# Approximate values from a learned model for possibly hypothetical materials (not calculations)

Crystal, Symmetry, Case, Functional, Remark, VBM depth below vacuum [eV]
WLi4O5(130) slab, #79, from the bulk band edges, ML-r2SCAN+rVV10, -, 6.32
InYO3(011) slab, #73, from the bulk band edges, ML-r2SCAN, -, 5.68
Zr4C2O12Sb2(011) slab, #14, from the bulk band edges, ML-HSE06, -, 6.29
BeHgS2(0001) slab, #160, from the bulk band edges, ML-r2SCAN+rVV10, -, 5.56
In2ScGdRa4Se10(001) slab, #2, from the bulk band edges, ML-r2SCAN+rVV10, -, 5.04
RbCsGeO3, Pna21, "(110) surface, from the bulk band edges", ML-HSE06, -, 4.53
SmF3(0001) slab, #165, from the bulk band edges, ML-r2SCAN, 4f levels left out, 9.46
SrZnAs2O7, P-1, "(001) surface, from the bulk band edges", ML-r2SCAN, -, 7.18